Machine-learning estimates, not calculations

Within ML-predicted DFT-HSE06, a Li interstitial defect next to C on the Si site in 4H-SiC (remark: shallow levels aren't counted) is found to have a transition level (−1/+1) above Ev of 2.7 eV.